Surrogate-model predictions

compound & system & method & result \\
\hline
polar orthorhombic HfO2 & interstitial As with charge +1 & ML-estimated HSE06 & energy barrier for diffusion (excluding formation) 1.42 eV \\
tetragonal ZrO2 & Ag interstitial, q = +1 & surrogate r2SCAN & migration barrier 1.55 eV \\